Machine-learning estimates (not simulated directly):

compound & functional & unrelaxed work of separation [J/m²] \\
\hline
monolayer MoTe2 on 1T-TaS2 & ML-r2SCAN+rVV10 & 0.34 \\
1L GaTe/CuZn (110) interface & ML-r2SCAN+rVV10 & 0.44 \\
monolayer GaS on Pb(110) & ML-r2SCAN+rVV10 & 0.28 \\
monolayer WSSe (S side down) on Sb(0001) & ML-r2SCAN+rVV10 & 0.25 \\
1L GaSe/NbS2 interface & ML-r2SCAN+rVV10 & 0.27 \\
1L HfS2/Ta2Se interface & ML-r2SCAN+rVV10 & 0.38 \\
monolayer MoS2 on Cd(10-10) & ML-r2SCAN+rVV10 & 0.44 \\
1L PtTe2/ZrSiSe interface & ML-r2SCAN+rVV10 & 0.32 \\
1L MoSi2N4/NiSi2 (111) interface & ML-r2SCAN+rVV10 & 0.31 \\
1L WS2/Ru (0001) interface & ML-r2SCAN+rVV10 & 1.48 \\
1L ZrS3/VS2 interface & ML-r2SCAN+rVV10 & 0.29 \\
1L PdSe2/Rh (111) interface & ML-r2SCAN+rVV10 & 2.66 \\
1L MoSe2/In (101) interface & ML-r2SCAN+rVV10 & 0.44 \\
1L SnS/NiTe2 interface & ML-r2SCAN+rVV10 & 0.40 \\
1L InSe/CoSi2 (111) interface & ML-r2SCAN+rVV10 & 0.32 \\
monolayer GeS on Os(0001) & ML-r2SCAN+rVV10 & 2.40 \\